Machine-learning estimates, not calculations

β-gallium(III) oxide (C2/m), N–La defect pair (N_O–La_Ga)
functional: ML-predicted HSE06
remark: shallow levels aren't counted
(+3/+2) level relative to the valence band maximum: 0.86 eV